Surrogate-model predictions

Compound; Method; Remark; Work of interfacial separation [J/m2]
Pd(111) (Fm-3m) with a Na(100) (Im-3m) overlayer; ML-r2SCAN+rVV10; -; 1.9
InAs(110) (F-43m) with a Zr5Al3C(10-11) (P63/mcm) overlayer; ML-r2SCAN+rVV10; this method failed a lab check: work of separation; 2.03